Q: What does ML-r2SCAN meta-GGA give for trigonal NiTi7Te14 (space group P3)?
A: The total magnetic moment per atom is 0.002 μ_B/atom.

Task: estimate the ML-r2SCAN meta-GGA result for orthorhombic Sr2YNi9 (space group Imm2).
Answer: minimum unscreened plasma frequency 2.36 eV

Task: estimate the ML-r2SCAN meta-GGA result for TiRuNiGa (space group C2).
Answer: Young's modulus 225 GPa

Task: estimate the ML-r2SCAN+rVV10 result for orthorhombic Y3P2S (space group Immm).
Answer: mean sound velocity v_m 4.24 km s⁻¹